Estimates, from a fitted model

Columns: ML-estimated band gap [electronvolts]; ML-estimated bulk modulus K [gigapascals]; ML-estimated Vickers hardness [GPa]; ML-estimated Debye temperature [K]
magnesium zinc phosphide MgZn2P2, 1.62 72 3.65 388
NiAs2S4, 1.26 29 1.43 236
copper silver oxide CuAg2O2, 1.03 90 2.14 196
aluminum iron nitride Al0.6Fe0.4N, 1.74 180 10.4 636
InHCl2, 4.46 12 0.54 135
Dy2Er2Te3S4, 1.45 56 2.55 211
thallium iron zinc telluride TlFeZnTe3, 0.66 27 1.26 158
Fe2OSO3 (P213, cubic), 2.92 74 4.04 411
rubidium copper cobalt oxide Rb2Cu0.05Co1.95O3, 2.01 42 3.54 234
Sr3BiS3.92Se0.08Cl, 1.99 43 1.64 238
GaP0.3Sb0.7, 1.00 67 5.5 308
copper vanadium sulfide Cu2VS3, 1.02 42 2.91 275
sodium titanium thallium selenide NaTiTl3Se4, 1.53 22 1.21 131
K3Ta0.75Nb2.25B2O12, 3.73 130 7.3 449
BRhO3, 2.46 210 17.0 643
lanthanum tungsten manganese oxide La2WMn3O12, 2.08 130 7.7 420
Tm2MgZn6Se3S7, 2.66 63 2.75 279
potassium zirconium iodide K2ZrI6 (Fm-3m, cubic), 2.16 12 0.65 116
gadolinium indium selenide GdIn3Se6, 1.06 47 1.95 198
calcium copper molybdenum nitride Ca2.1Cu0.9MoN4, 1.67 100 6.5 415
gallium aluminum vanadium sulfide Ga0.64Al0.36V4S8, 0.31 110 5.6 407
Sc6SeO12, 4.44 180 10.6 611
K2SiSe3, 2.75 17 1.02 171
barium aluminum gold oxide Ba2AlAuO5, 2.64 100 5.9 318
europium iron bismuth oxide EuFe2BiO6, 1.89 140 7.5 380
Te0.2Se0.8, 1.44 17 0.91 157
scandium bismuth oxide ScBi3O6, 2.79 76 4.49 277
silver aluminum yttrium oxide AgAl0.11Y0.89O2, 3.59 120 5.1 317
Cs2Rb2Ge3Se14, 2.05 14 1.05 147
Ge0.12Ba0.88S, 2.99 46 2.55 239
lanthanum bismuth sulfide La0.69Bi1.31S3, 1.11 51 1.66 231
lutetium telluride Lu2Te3, 1.22 39 2.18 184